Estimated by a model fitted to DFT

monoclinic HfO2 in P21/c, scandium-tantalum pair (ScHf–TaHf) / estimated hybrid DFT (HSE06) / association energy for Sc_Hf[-1] + Ta_Hf[0] -> (Sc_Hf-Ta_Hf)[-1] (energy cost of separating the pair): 0.06 eV